Estimates for ideal, clean interfaces

Q: What does ML-r2SCAN+rVV10 give for P-6m2 MoP(10-11) on P-62m SrAs(10-10) (remark: this method failed a lab check: work of separation)?
A: The work of separation is 2.16 J/m².

Task: estimate the ML-r2SCAN+rVV10 result for cubic KMgH₃(110) on top of tetragonal AlGaAs₂(112) [zincblende (110)].
Answer: work of separation 1.17 J/m²

Task: estimate the ML-r2SCAN+rVV10 result for W(110) on RuO2(110) (rutile structure) (remark: this method has passed no lab check, and failed one on pairs that react).
Answer: work of separation 4.13 J/m²

Q: What does ML-r2SCAN+rVV10 give for P63/mmc Ti2InN(0001) on Pm-3m LaMg(110)?
A: The work of separation is 2.7 J/m².

Task: estimate the ML-r2SCAN+rVV10 result for cubic Pd₃Sn(100) on top of hexagonal PtSn(10-10).
Answer: work of separation 2.63 J/m²

Task: estimate the ML-r2SCAN+rVV10 result for TiSi₂(021) (Cmcm) on top of rhombohedral CaCN₂(01-12) (remark: this method failed a lab check: work of separation).
Answer: work of separation 0.68 J/m²

Task: estimate the ML-r2SCAN+rVV10 result for tetragonal NbGa₃(001) on top of cubic Ir(110).
Answer: work of separation 4.87 J/m²

Task: estimate the ML-r2SCAN+rVV10 result for tetragonal PdHg(110) on top of orthorhombic TaNi₃(100).
Answer: work of separation 3.21 J/m²

Task: estimate the ML-r2SCAN+rVV10 result for cubic RbCl(110) on top of cubic CeO₂(111).
Answer: work of separation 0.35 J/m²

Q: What does ML-r2SCAN+rVV10 give for orthorhombic OsP₂(001) on top of cubic CuCl(110)?
A: The work of separation is 1.39 J/m².

Q: What does ML-r2SCAN+rVV10 give for cubic Nb₃Pt(110) on top of orthorhombic RbO(011) (remark: this method failed a lab check: work of separation)?
A: The work of separation is 0.69 J/m².

Task: estimate the ML-r2SCAN+rVV10 result for cubic TbTe(100) on top of cubic YNiBi(100) (remark: this method failed a lab check: work of separation).
Answer: work of separation 1.58 J/m²

Q: What does ML-r2SCAN+rVV10 give for cubic Rh(100) on top of cubic Na₂Te(111) (remark: this method failed a lab check: work of separation)?
A: The work of separation is 1.1 J/m².

Task: estimate the ML-r2SCAN+rVV10 result for hexagonal WB₂(0001) on top of orthorhombic TlI(010) (remark: this method failed a lab check: work of separation).
Answer: work of separation 1.21 J/m²

Task: estimate the ML-r2SCAN+rVV10 result for R3m GeTe(11-20) on I-42d AgGaSe2(101).
Answer: work of separation 0.44 J/m²

Q: What does ML-r2SCAN+rVV10 give for Pm-3m YZn(111) on P63/mmc AlTi4N3(0001)?
A: The work of separation is 3.42 J/m².

Task: estimate the ML-r2SCAN+rVV10 result for trigonal TiTe₂(0001) on top of hexagonal Ti₅Si₃(0001).
Answer: work of separation 1.69 J/m²

Q: What does ML-r2SCAN+rVV10 give for CuAu(101) on Al-ended V2AlC(0001) (211 MAX structure) (remark: this method has passed no lab check, and failed one on pairs that react)?
A: The work of separation is 3.22 J/m².

Task: estimate the ML-r2SCAN+rVV10 result for Pm-3m TmTl(110) on Fm-3m HfB12(111).
Answer: work of separation 3.51 J/m²

Task: estimate the ML-r2SCAN+rVV10 result for orthorhombic PtSi(101) on top of cubic Co₂MnAl(111).
Answer: work of separation 3.92 J/m²

Task: estimate the ML-r2SCAN+rVV10 result for Fm-3m Cu(100) on R-3m ScAlCO(10-11) (remark: this method failed a lab check: work of separation).
Answer: work of separation 2.02 J/m²

Q: What does ML-r2SCAN+rVV10 give for Fd-3m ZrMo2(100) on R-3m CdCN2(01-12) (remark: this method failed a lab check: work of separation)?
A: The work of separation is 2.08 J/m².

Q: What does ML-r2SCAN+rVV10 give for P42/nmc Nb4O5(100) on Pnma HfSi(001)?
A: The work of separation is 2.9 J/m².

Q: What does ML-r2SCAN+rVV10 give for tetragonal Y₂BiO₂(103) on top of orthorhombic Cu₃Al(100)?
A: The work of separation is 1.55 J/m².